Estimated by a model fitted to DFT

ML-estimated r²SCAN+rVV10 run on P4/mmm FeNi(100) on F-43m ZnSe(110) (remark: this method failed a lab check: work of separation) finished: work of separation = 1.33 J/m^2
ML-estimated r²SCAN+rVV10 run on hexagonal Ru2B3 (10-12) covered by hexagonal Zr (0001) finished: work of separation = 5.22 J/m^2
ML-estimated r²SCAN+rVV10 run on cubic LaRh2 (111) covered by B2 LiTl (110) finished: work of separation = 2.01 J/m^2
ML-estimated r²SCAN+rVV10 run on tetragonal AlInAs2 (100) [zincblende (110)] covered by orthorhombic inverse perovskite Sr3SiO (100) finished: work of separation = 0.94 J/m^2
ML-estimated r²SCAN+rVV10 run on trigonal BaMg2Bi2 (0001) covered by hexagonal SrIn2P2 (0001) finished: work of separation = 1 J/m^2
ML-estimated r²SCAN+rVV10 run on cubic YIr2 (100) covered by hexagonal NbB2 (0001) finished: work of separation = 4.86 J/m^2
ML-estimated r²SCAN+rVV10 run on cubic LiCl (100) covered by CrSi2-type NbGe2 (10-11) (remark: this method failed a lab check: work of separation) finished: work of separation = 0.39 J/m^2
ML-estimated r²SCAN+rVV10 run on Pnma ZrPtGe(001) on P21/c GeS2(001) (remark: this method failed a lab check: work of separation) finished: work of separation = 1.05 J/m^2